| formula | symmetry | system | functional | remark | result |
|---|---|---|---|---|---|
| orthorhombic BaTa2O4 | Pbcm, No. 57 | - | ML-r2SCANh | without LO-TO splitting | highest optical phonon frequency at Γ 718 1/cm |
| ThOSe | P4/nmm | Nb on Th's site, in the growth that favours it most | ML-r2SCAN with HSE06 band edges | further charges may be stable | defect formation energy E^f for a mid-gap Fermi level 2.38 eV |
| Al | I4/mmm | dilute Te solute | ML-r²SCAN | - | solution energy relative to the elemental solute 1.64 eV |
| hexagonal Mg13Se7S6 | P63, No. 173 | - | ML-r2SCAN+rVV10, quasi-harmonic to first order | - | r²SCAN orientation-averaged coefficient of linear thermal expansion at 300 K 6.1 ppm/K |